In place of calculations or measurements, all entries below give a machine-learned model's estimate of what the named method would yield. Some random noise has been added.

Within ML-estimated r2SCAN, the dopant segregation energy (positive if the dopant prefers the semiconductor interior to every interface site) for a substitutional C atom at the interface that Si(111) forms with Pt (remark: an idealized interface) comes to about -0.3 eV.
Modelling W at an interstitial site placed at the amorphous SiO2-on-Ge(001) interface (remark: an idealized interface; a learned potential made the glass) with ML-estimated r2SCAN, one finds that the segregation energy (minimum dopant energy over interface sites minus its energy within the semiconductor) is -0.4 eV.
When interstitial Pd sitting between the TiGe2 film and the Si(111) surface (remark: an idealized interface) is treated with ML-estimated r2SCAN, the segregation energy (negative when the best interface site is more stable than a site inside the semiconductor) is -1.9 eV.
The ML-estimated r2SCAN segregation energy per dopant atom for the Sc interstitial at the Ca5Ge3 (relaxed from COD 1525750)/SiGe(001) interface (remark: an idealized interface) is -1.59 eV.
Next is TiCu2Al on Si(111) with the C_Si substitutional defect at the interface (remark: an idealized interface), where ML-estimated r2SCAN puts the bulk-to-interface transfer energy (dopant energy at the best interface site minus that in the semiconductor) at about -1.0 eV.
Within the ML-estimated r2SCAN approximation, the energy of segregation (dopant at the optimal interface site minus dopant in the semiconductor) for In substituting for Si at the plane of contact between Hf and Si(110) (remark: an idealized interface) takes the value about -1.38 eV.
The entry for the alpha-FeSi2 (tetragonal)/Si(001) heterointerface hosting the Au_i defect (remark: an idealized interface) records the ML-estimated r2SCAN bulk-to-interface transfer energy (dopant energy at the best interface site minus that in the semiconductor) as -2.28 eV.
